Machine-learning estimates, not calculations

1. La(111)/LaPO₄(010) (monazite structure): estimated r2SCAN+rVV10 (remark: this method failed a lab check: a work of adhesion's change between two substrates) work of separation 1 J m⁻²
2. orthorhombic Ag₂BaSnS₄(001) on top of tetragonal Zr₃GeO₈(001): estimated r2SCAN+rVV10 work of separation 0.7 J m⁻²
3. hexagonal TaB₂(101̄2) on top of antifluorite Ir₂P(100): estimated r2SCAN+rVV10 work of separation 5.5 J m⁻²
4. cubic FeSi(110) on top of cubic CuCl(110): estimated r2SCAN+rVV10 work of separation 1.3 J m⁻²
5. monoclinic Pt₅Se₄(001) on top of orthorhombic Cr₃C₂(100): estimated r2SCAN+rVV10 work of separation 2.7 J m⁻²
6. tetragonal CuAl₂(211) on top of fcc Rh(111): estimated r2SCAN+rVV10 work of separation 4.6 J m⁻²
7. hexagonal Zn(0001) on top of fcc Al(110): estimated r2SCAN+rVV10 work of separation 1.3 J m⁻²
8. cubic ScB₁₂(111) on top of cubic YB₁₂(111): estimated r2SCAN+rVV10 work of separation 6.1 J m⁻²
9. Im-3m Fe(110) on I-42d AgAlTe2(110): estimated r2SCAN+rVV10 (remark: this method failed a lab check: work of separation) work of separation 1.8 J m⁻²
10. rhombohedral RhF₃(0001) on top of rhombohedral Al₂O₃(0001): estimated r2SCAN+rVV10 work of separation 3.4 J m⁻²
11. bcc Na(100) on top of cubic Mg₃NF₃(100): estimated r2SCAN+rVV10 (remark: this method failed a lab check: work of separation) work of separation 0.6 J m⁻²
12. monoclinic Nb₆C₅(111̄) on top of cubic LuMg(111): estimated r2SCAN+rVV10 work of separation 3.6 J m⁻²